Estimates for ideal, clean interfaces

According to surrogate r²SCAN+rVV10, HoMg(100) (Pm-3m) on scandium monoselenide (100) (Fm-3m) has an interface separation energy of 1.75 J/m². According to surrogate r²SCAN+rVV10, scandium diboride (10-11) (P6/mmm) on copper monotelluride (001) (Pmmn) has an interface separation energy of 0.91 J/m². According to surrogate r²SCAN+rVV10, Ti3AlC(111) (Pm-3m) on gold(110) (Fm-3m) has an interface separation energy of 3.67 J/m². At the surrogate r²SCAN+rVV10 level, C2/m TiO(20-1) on I-4m2 KGa3(112) (remark: this method failed a lab check: work of separation) shows an interface separation energy of 1.61 J/m². According to surrogate r²SCAN+rVV10, gallium nitride (11-20) (P63mc) on Na3AgO2(001) (Ibam) has an interface separation energy of 1.3 J/m². At the surrogate r²SCAN+rVV10 level, Pnma Cr3C(010) on Pm-3m MgPd(111) shows an interface separation energy of 3.87 J/m². According to surrogate r²SCAN+rVV10, gallium(001) (Cmce) on Hf5Si3(10-11) (P63/mcm) has an interface separation energy of 2.84 J/m². According to surrogate r²SCAN+rVV10, the lanthanum(111)–B-terminated ditungsten boride (001) (CuAl2 structure) interface (remark: this method has passed no lab check, and failed one on pairs that react) has a work of interfacial separation per unit area of 3.06 J/m². According to surrogate r²SCAN+rVV10, B13C2(01-12) (R-3m) on tungsten(110) (Im-3m) has an interface separation energy of 5.26 J/m². At the surrogate r²SCAN+rVV10 level, PtIn2(110) (Fm-3m) on aluminum(110) (Fm-3m) shows an interface separation energy of 1.82 J/m². At the surrogate r²SCAN+rVV10 level, Cmc21 Ag2GeS3(100) on C2/c LuNbO4(110) shows an interface separation energy of 0.62 J/m². According to surrogate r²SCAN+rVV10, bismuth oxychloride (001) (P4/nmm) on lithium chloride (100) (Fm-3m) has an interface separation energy of 0.19 J/m². At the surrogate r²SCAN+rVV10 level, SrPd5(0001) (P6/mmm) on Ti2GaN(0001) (P63/mmc) shows an interface separation energy of 5.85 J/m². According to surrogate r²SCAN+rVV10, TaRu(101) (P4/mmm) on gallium(II) sulfide (0001) (P63/mmc) (remark: this method failed a lab check: work of separation) has an interface separation energy of 0.94 J/m². According to surrogate r²SCAN+rVV10, P63/mmc MoS2(0001) on P4/nmm BiOCl(001) has an interface separation energy of 0.23 J/m². According to surrogate r²SCAN+rVV10, LaMg(100) (Pm-3m) on calcium cyanamide (01-12) (R-3m) (remark: this method failed a lab check: work of separation) has an interface separation energy of 0.69 J/m². At the surrogate r²SCAN+rVV10 level, copper(100) (Fm-3m) on SrCaSn(100) (Pnma) (remark: this method failed a lab check: work of separation) shows an interface separation energy of 1.26 J/m². According to surrogate r²SCAN+rVV10, NdGa2(0001) (P6/mmm) on silicon nitride (0001) (P63/m) (remark: this method failed a lab check: work of separation) has an interface separation energy of 3.19 J/m². At the surrogate r²SCAN+rVV10 level, cadmium sulfide (110) (F-43m) on SrP(10-10) (P-62m) shows an interface separation energy of 1.01 J/m². At the surrogate r²SCAN+rVV10 level, niobium phosphide (103) (I41md) on titanium digermanide (111) (Fddd) shows an interface separation energy of 1.82 J/m². At the surrogate r²SCAN+rVV10 level, niobium ditelluride (10-1) (C2/m) on barium germanate (001) (P212121) (remark: this method failed a lab check: work of separation) shows an interface separation energy of 0.46 J/m². At the surrogate r²SCAN+rVV10 level, P6/mmm YSi2(10-11) on Cmcm ScGe(111) shows an interface separation energy of 1.71 J/m². At the surrogate r²SCAN+rVV10 level, Ru5Si3(010) (Pbam) on sodium sulfide (111) (Fm-3m) (remark: this method failed a lab check: work of separation) shows an interface separation energy of 1.03 J/m². At the surrogate r²SCAN+rVV10 level, lead selenide (100) (Fm-3m) on Ba2PdF6(100) (Cmce) shows an interface separation energy of 0.75 J/m².